According to ML-r2SCAN+rVV10 with HSE06 band edges, ZnSiO3(110)/ThO2(110) has a valence offset (film less substrate) of -0.89 eV.
According to ML-r2SCAN+rVV10 with HSE06 band edges, tetragonal BaTiO3(110)/NaF(100) has a valence offset (film less substrate) of 2.79 eV.
According to ML-r2SCAN+rVV10 with HSE06 band edges, I4/mmm Ba2PbO4(001) on P4mm BaTiO3(210) has a valence offset (film less substrate) of -0.58 eV.
According to ML-r2SCAN+rVV10 with HSE06 band edges, F-43m ZnS(100) on Pnma SrSnO3(010) has a valence offset (film less substrate) of 0.66 eV.
At the ML-r2SCAN+rVV10 with HSE06 band edges level, AgCuS(110)/trigonal GeO2(10-11) shows a valence offset (film less substrate) of 3.74 eV.
At the ML-r2SCAN+rVV10 with HSE06 band edges level, BiOBr(001)/CuGaSe2(101) shows a valence offset (film less substrate) of -2.37 eV.
According to ML-r2SCAN+rVV10 with HSE06 band edges, DyCl3(001)/Ca4Sb2O(001) (remark: 4f levels left out) has a valence offset (film less substrate) of -4.57 eV.
At the ML-r2SCAN+rVV10 with HSE06 band edges level, TeO3(0001)/CaMg2Sb2(10-11) shows a valence offset (film less substrate) of -3.18 eV.
At the ML-r2SCAN+rVV10 with HSE06 band edges level, NaBr(100)/Lu2O3(110) shows a valence offset (film less substrate) of -0.33 eV.
According to ML-r2SCAN+rVV10 with HSE06 band edges, NaO(10-10)/BaZnOS(010), fit 2 has a valence offset (film less substrate) of -0.25 eV.
At the ML-r2SCAN+rVV10 with HSE06 band edges level, La2Zr2O7(110)/CuGaSe2(110) shows a valence offset (film less substrate) of -2.54 eV.
At the ML-r2SCAN+rVV10 with HSE06 band edges level, Gd3NbO7(010)/Lu2O3(110) (remark: 4f levels left out) shows a valence offset (film less substrate) of 0.59 eV.